Properties predicted by machine learning for real and hypothetical materials (not calculations):

ML-r²SCAN gives CsNaGeSi5As6 (P21/m) a bulk modulus of 24.5 GPa.
ML-r²SCAN gives CsBiS$_2$ (Pnma, #62) (remark: without LO-TO splitting) a highest zone-center phonon frequency of 316 cm⁻¹.
ML-r²SCAN gives amorphous Si59Na36B5 oxide (remark: a learned potential made the glass) a static dielectric constant of 5.40.
ML-r2SCAN+rVV10 gives amorphous Ge20Sb16Se64 (remark: a learned potential made the glass) a density of 4.55 g/cm³.
ML-HSE06 gives Co2Pd (Pnma) an estimated band gap of 0.00 eV.
ML-r²SCAN predicts that NbAu$_5$In$_4$ (P4/mmm, #123) has a plasma frequency of 6.32 eV.
an ML model of a learned potential predicts that a-Ga–La–Al–O (22.4 at.% Ga, 15.2 at.% La, 2.4 at.% Al and 60 at.% O) has a density of 5.03 g/cm³.
ML-r2SCAN+rVV10 predicts that the AlSb(110) (F$\bar{4}$3m)/AgCoO$_2$(10$\bar{1}$0) (P6$_3$/mmc) interface (remark: this method failed a lab check) has a work of separation of 1.35 J/m².
ML-r2SCAN+rVV10 predicts that a Pb(111) coating on MgSiN$_2$(010) (β-NaFeO2 structure) (remark: this method failed a lab check) has a work of separation of 0.68 J/m².
ML-r²SCAN predicts that HfAu$_2$Sn (Fm$\bar{3}$m, #225) has an estimated band gap of 0.00 eV.
ML-r²SCAN gives a-Si–La–Ta–O (18.2 at.% Si, 13.7 at.% La, 3.2 at.% Ta and 64.9 at.% O) (remark: a learned potential made the glass) a formation energy of -3.27 eV/atom.
ML-r2SCAN+rVV10 predicts that the Tl(10$\bar{1}$0)–GaS monolayer interface has a unrelaxed work of separation of 0.29 J/m².